ML estimates for possibly hypothetical materials (not calculations)

When Ca3Gd3(BO3)5 [P6_3mc] is calculated with ML-r2SCAN meta-GGA, the transverse wave speed c_T is 3.59 km/s.

We ran ML-r2SCAN+rVV10 on NaH [Pm-3m] and found that its transverse wave speed c_T is 3.82 km/s.

We ran ML-r2SCAN meta-GGA on ZrPdSiIn [F-43m] and found that its transverse wave speed c_T is 2.26 km/s.

When FeCuOTe [P4/nmm] is calculated with ML-r2SCAN meta-GGA, the transverse wave speed c_T is 1.91 km/s.

When BaAu2ZnPt [I-4m2] is calculated with ML-r2SCAN meta-GGA, the transverse wave speed c_T is 1.24 km/s.

We ran ML-r2SCAN meta-GGA on Na3PdCl7 [Cm] and found that its transverse wave speed c_T is 1.76 km/s.

When BaPd2O3 [I4_1/amd] is calculated with ML-r2SCAN meta-GGA, the transverse wave speed c_T is 2.03 km/s.

We ran ML-r2SCAN meta-GGA on OsPd9Ag2 [P4/mmm] and found that its transverse wave speed c_T is 2.13 km/s.

When Y2Ni2Sn [Cmmm] is calculated with ML-r2SCAN meta-GGA, the transverse wave speed c_T is 2.22 km/s.

We ran ML-r2SCAN meta-GGA on LuCu2VO6 [P-1] and found that its transverse wave speed c_T is 2.74 km/s.

When Na2Cu3Zr4O12 [P-1] is calculated with ML-r2SCAN meta-GGA, the transverse wave speed c_T is 3.26 km/s.

We ran ML-r2SCAN meta-GGA on YNi4Au8 [I4/mmm] and found that its transverse wave speed c_T is 1.63 km/s.

We ran ML-r2SCAN meta-GGA on Fe2S6O21 [P-1] and found that its transverse wave speed c_T is 2.52 km/s.

We ran ML-r2SCAN meta-GGA on Ba7Hf3Zr3SnN14 [P-1] and found that its transverse wave speed c_T is 2.88 km/s.

When ZrTiRu2C2 [P-62m] is calculated with ML-r2SCAN meta-GGA, the transverse wave speed c_T is 4.04 km/s.

When NY2In3 [P4/mmm] is calculated with ML-r2SCAN meta-GGA, the transverse wave speed c_T is 2.36 km/s.

When YRhSn [Pnma] is calculated with ML-r2SCAN meta-GGA, the transverse wave speed c_T is 2.08 km/s.

We ran ML-r2SCAN meta-GGA on Na2Sc2CuTe2 [R3m] and found that its transverse wave speed c_T is 2.08 km/s.

We ran ML-r2SCAN meta-GGA on Ba3AlTa2O9 [R-3m] and found that its transverse wave speed c_T is 3.31 km/s.

When Mn3Ni [Immm] is calculated with ML-r2SCAN meta-GGA, the transverse wave speed c_T is 2.92 km/s.

When MnFeIn2O6 [Pnma] is calculated with ML-r2SCAN+U, the transverse wave speed c_T is 3.41 km/s.

We ran ML-r2SCAN meta-GGA on MgIrPtAl [P2/m] and found that its transverse wave speed c_T is 2.66 km/s.

We ran ML-r2SCAN meta-GGA on CaBi2O4 [Cmcm] and found that its transverse wave speed c_T is 2.13 km/s.

When ScPtZnSi2 [I-4m2] is calculated with ML-r2SCAN meta-GGA, the transverse wave speed c_T is 2.84 km/s.